Estimates for ideal, clean interfaces

P4/mbm V3B2(100) on R-3 La4Ti3O12(01-12)
functional: estimated r²SCAN+rVV10
remark: this method failed a lab check: work of separation
W_sep: 2.37 J/m2

Fm-3m Co2FeAl(111) on Pm-3n V3Sn(100)
functional: estimated r²SCAN+rVV10
W_sep: 4.98 J/m2

rhombohedral PdCoO2 (0001) on hexagonal lithium nitride (11-20)
functional: estimated r²SCAN+rVV10
remark: this method failed a lab check: work of separation
W_sep: 3.3 J/m2

cubic copper(I) bromide (100) on cubic calcium fluoride (110)
functional: estimated r²SCAN+rVV10
W_sep: 0.41 J/m2

Pm-3m FeRh(100) on Fd-3m Ca2Ta2O7(100)
functional: estimated r²SCAN+rVV10
remark: this method failed a lab check: work of separation
W_sep: 1.48 J/m2

I4/mmm NbPd3(001) on P-3m1 SrMg2As2(0001)
functional: estimated r²SCAN+rVV10
remark: this method failed a lab check: work of separation
W_sep: 1.97 J/m2

cubic titanium carbide (100) on tetragonal barium titanate (100)
functional: estimated r²SCAN+rVV10
remark: this method failed a lab check: work of separation
W_sep: 1.42 J/m2

cubic SrHg (100) on orthorhombic Ca3Ti2O7 (100)
functional: estimated r²SCAN+rVV10
remark: this method failed a lab check: work of separation
W_sep: 1.27 J/m2

Cu3Au(111) on LaGaO3(120) (orthorhombic perovskite structure)
functional: estimated r²SCAN+rVV10
remark: this method failed a lab check: a work of adhesion's change between two substrates
W_sep: 1.1 J/m2

Pm-3m ZrRh3(100) on Pm-3m TbMg(100)
functional: estimated r²SCAN+rVV10
W_sep: 4.45 J/m2

Y(0001) on YF3(001) (β-YF3 structure)
functional: estimated r²SCAN+rVV10
remark: this method failed a lab check: a work of adhesion's change between two substrates
W_sep: 1.27 J/m2

cubic boron phosphide (110) on rhombohedral barium orthovanadate (01-12)
functional: estimated r²SCAN+rVV10
W_sep: 0.93 J/m2

Fm-3m Ni(100) on P-3m1 AgScSe2(10-12)
functional: estimated r²SCAN+rVV10
remark: this method failed a lab check: work of separation
W_sep: 2.06 J/m2

hexagonal ruthenium (0001) on tetragonal iron platinum (101)
functional: estimated r²SCAN+rVV10
W_sep: 4.97 J/m2

hexagonal yttrium disilicide (10-11) on trigonal platinum disulfide (0001)
functional: estimated r²SCAN+rVV10
remark: this method failed a lab check: work of separation
W_sep: 0.62 J/m2

hexagonal Zr2InN (0001) on cubic LaZn (100)
functional: estimated r²SCAN+rVV10
W_sep: 3.13 J/m2

rhombohedral Ba2NF (0001) on orthorhombic germanium selenide (100)
functional: estimated r²SCAN+rVV10
W_sep: 0.45 J/m2

I4/mmm WSi2(001) on Pm-3m AuZn(110)
functional: estimated r²SCAN+rVV10
W_sep: 2.4 J/m2

cubic Cu3Au (110) on orthorhombic GaO2H (100)
functional: estimated r²SCAN+rVV10
remark: this method failed a lab check: work of separation
W_sep: 0.72 J/m2

tetragonal Nb3Si2 (100) on tetragonal copper gallium sulfide (101)
functional: estimated r²SCAN+rVV10
remark: this method failed a lab check: work of separation
W_sep: 2.27 J/m2

trigonal SrMg2N2 (10-11) on cubic germanium (100)
functional: estimated r²SCAN+rVV10
W_sep: 0.97 J/m2

tetragonal Cr5B3 (001) on cubic indium phosphide (100)
functional: estimated r²SCAN+rVV10
remark: this method failed a lab check: work of separation
W_sep: 3.65 J/m2

cubic calcium (111) on hexagonal Zr5Si3 (0001)
functional: estimated r²SCAN+rVV10
W_sep: 1.81 J/m2

P-3m1 ZrTe2(0001) on P-421m BaS3(001)
functional: estimated r²SCAN+rVV10
remark: this method failed a lab check: work of separation
W_sep: 0.19 J/m2